These calculated values have been blurred a little, so none is exact.

Going by approximate r2SCAN+rVV10 with HSE06 band edges, the valence band offset ΔE$_{v}$ (positive if lower in Ga$_{7}$Te$_{10}$) for the P$\bar{4}$m2 AlGaAs$_{2}$(112) [zincblende (110)]/R32 Ga$_{7}$Te$_{10}$(01$\bar{1}$2) heterojunction should be -0.29 eV.
In this work, the valence band offset ΔE$_{v}$ (positive if lower in WO$_{3}$) for the Cmcm InPO$_{4}$(011)/P4/nmm WO$_{3}$(001) heterojunction at the approximate r2SCAN+rVV10 with HSE06 band edges level is about 0.36 eV.
Checked the approximate r2SCAN+rVV10 with HSE06 band edges valence band offset ΔE$_{v}$ (positive if lower in GaAs) for the Cm ScAl$_{3}$N$_{4}$(010) [wurtzite (11-20)]/F$\bar{4}$3m GaAs(110) heterojunction and got about -2.05 eV.
The table lists the approximate r2SCAN+rVV10 with HSE06 band edges valence band offset ΔE$_{v}$ (positive if lower in BaWO$_{4}$) for the Pnma SrH$_{2}$(100)/I4$_{1}$/a BaWO$_{4}$(112) heterojunction as about 3.0 eV.
Entry for the P$\bar{4}$2$_{1}$m BaSe$_{3}$(101)/C2/c Bi$_{2}$Se$_{3}$O$_{10}$(100) heterojunction: approximate r2SCAN+rVV10 with HSE06 band edges valence band offset ΔE$_{v}$ (positive if lower in Bi$_{2}$Se$_{3}$O$_{10}$) = about 3.70 eV.
Approximate r2SCAN+rVV10 with HSE06 band edges valence band offset ΔE$_{v}$ (positive if lower in HgCdTe$_{2}$) for C2/c Y2SiO5(10-1) on P-4m2 HgCdTe2(001) [zincblende (100)]: about -2.4 eV.
We consider the F$\bar{4}$3m InAs(111)A/R$\bar{3}$m Bi$_{2}$Se$_{3}$(0001) heterojunction, for which the approximate r2SCAN+rVV10 with HSE06 band edges valence band offset ΔE$_{v}$ (positive if lower in Bi$_{2}$Se$_{3}$) is 0.76 eV.
The approximate r2SCAN+rVV10 with HSE06 band edges prediction for the valence band offset ΔE$_{v}$ (positive if lower in Y$_{3}$TaO$_{7}$) of P-3m1 CaMg2As2(0001) on C2221 Y3TaO7(110) is about 3.4 eV.
